CdHg2S4Zn (I-42m, No. 121), interstitial Ag atom (Ag_i), Δμ at the growth limit of lowest defect ΔH_f by ML-r2SCAN with HSE06 band edges (remark: further charges may be stable) → defect formation energy at mid-gap 0.6 eV